tetragonal CuAl3P2Te2 in P-4m2, No. 115, (001) slab by ML-DFT (r2SCAN) → valence band maximum below the vacuum level 5.11 eV
rhombohedral Cd4TeSe2S in R3m, No. 160, (11-20) slab by ML-DFT (r2SCAN) → valence band maximum below the vacuum level 5.68 eV
tetragonal Li2ZnF4 in P4_122, No. 91, (110) slab by ML-r2SCAN+U → valence band maximum below the vacuum level 7.80 eV
monoclinic CsLi3Sn4Se6 in P2_1, No. 4, (100) slab by ML-DFT (r2SCAN) → valence band maximum below the vacuum level 4.40 eV
tetragonal Mn2MoO5 in I4_1/amd, No. 141, (001) slab by ML-DFT (r2SCAN) → valence band maximum below the vacuum level 5.00 eV
CoSbO4 in Cmmm, (100) surface by ML-DFT (r2SCAN) → valence band maximum below the vacuum level 7.03 eV
orthorhombic Sc5Ta2Nb3O20 in Pbcn, No. 60, (100) slab by ML-r2SCAN+rVV10 → valence band maximum below the vacuum level 7.25 eV
triclinic AgRe2O8 in P-1, No. 2, (01-1) slab by ML-r2SCAN+U → valence band maximum below the vacuum level 8.43 eV
orthorhombic Gd10Mg4Ni6O25 in Cmcm, No. 63, (201) slab by ML-DFT (r2SCAN) → valence band maximum below the vacuum level 4.64 eV
LaCeBPN5 in Fmmm, (001) surface by ML-DFT (r2SCAN) → valence band maximum below the vacuum level 3.77 eV
orthorhombic Hf2ZrO6 in Pca2_1, No. 29, (010) slab by ML-DFT (r2SCAN) → valence band maximum below the vacuum level 7.56 eV
rhombohedral ordered Sn0.2Ge0.8S in R3m, No. 160, (11-20) slab by ML-r2SCAN+rVV10 → valence band maximum below the vacuum level 5.03 eV
hexagonal Ca3SbP in P6_3/mmc, No. 194, (10-10) slab by ML-r2SCAN+rVV10 → valence band maximum below the vacuum level 3.76 eV
cubic Ca6Pb2S in Fm-3m, No. 225, (110) slab by ML-DFT (r2SCAN) → valence band maximum below the vacuum level 2.43 eV
Cu(PO3)2 in Cmc21, (010) surface by ML-r2SCAN+U → valence band maximum below the vacuum level 8.61 eV
rhombohedral FeAlO3 in R-3, No. 148, (0001) slab by ML-DFT (r2SCAN) → valence band maximum below the vacuum level 5.26 eV
monoclinic Al5BiP4 in Cc, No. 9, (101) slab by ML-DFT (r2SCAN) → valence band maximum below the vacuum level 5.34 eV
rhombohedral LiBiTe2 in R-3m, No. 166, (01-15) slab by ML-DFT (r2SCAN) → valence band maximum below the vacuum level 5.00 eV
Tl2Sr5Ca10Si4S18 in R-3m, (0001) surface by ML-r2SCAN+rVV10 → valence band maximum below the vacuum level 4.44 eV
Al2Mo3O12 in Pbcn, (100) surface by ML-DFT (r2SCAN) → valence band maximum below the vacuum level 8.43 eV
rhombohedral BeSnO3 in R-3c, No. 167, (11-23) slab by ML-DFT (r2SCAN) → valence band maximum below the vacuum level 7.05 eV
orthorhombic Si2O3Se in Ima2, No. 46, (011) slab by ML-DFT (r2SCAN) → valence band maximum below the vacuum level 6.40 eV
orthorhombic Cs2LiNbS4 in Fddd, No. 70, (010) slab by ML-r2SCAN+rVV10 → valence band maximum below the vacuum level 5.18 eV
tetragonal Li3Zn4SbS8 in P-4, No. 81, (110) slab by ML-DFT (r2SCAN) → valence band maximum below the vacuum level 5.97 eV
monoclinic Zn3Sr2S5 in P2_1, No. 4, (10-1) slab by ML-DFT (r2SCAN) → valence band maximum below the vacuum level 5.24 eV
Rb6(RhO4)(RhO3) in P-1, (1-10) surface by ML-DFT (r2SCAN) → valence band maximum below the vacuum level 2.40 eV
Mg2ZnS3 in Immm, (130) surface by ML-DFT (r2SCAN) → valence band maximum below the vacuum level 5.54 eV
triclinic Na23Nb8O32 in P1, No. 1, (110) slab by ML-DFT (r2SCAN) → valence band maximum below the vacuum level 4.56 eV
tetragonal ZrSn2O6 in P4_2/mnm, No. 136, (110) slab by ML-DFT (r2SCAN) → valence band maximum below the vacuum level 7.57 eV
Cu2ZnGeO4 in I-42d, (001) surface by ML-DFT (r2SCAN) → valence band maximum below the vacuum level 4.83 eV
Y2LuAuO6 in Pna21, (210) surface by ML-DFT (r2SCAN) → valence band maximum below the vacuum level 5.73 eV
cubic Cu2GeO4 in Fd-3m, No. 227, (100) slab by ML-r2SCAN+U+rVV10 → valence band maximum below the vacuum level 6.83 eV